Rough figures, taken from calculations and perturbed at random

Q: What does approximate HSE06 give for substitutional barium on the hafnium sublattice paired with niobium at a hafnium site in monoclinic HfO2 (P21/c) (remark: the host may rearrange around Ba_Hf–Nb_Hf(+2); a lower state of Ba_Hf–Nb_Hf(+2) may be missing; the host may rearrange around Ba_Hf–Nb_Hf(+1))?
A: The +2/+1 level relative to the VBM is 0.1 eV.

Q: What does approximate HSE06 give for substitutional W on the Hf sublattice beside a N_O substitution in Hf0.5Zr0.5O2 in hafnia's polar orthorhombic form, with Hf and Zr in alternate (001) planes (remark: a level of N_O–W_Hf may be missing)?
A: The thermodynamic +1/0 level above the valence band is 3.7 eV.